crystal	space group	functional	cohesive energy [eV/atom]
Ti2NiSi2	Immm	ML-DFT-r2SCAN	5.4
La3Zr4Ge2As4	P-3m1, no. 164	ML-DFT-r2SCAN	5.5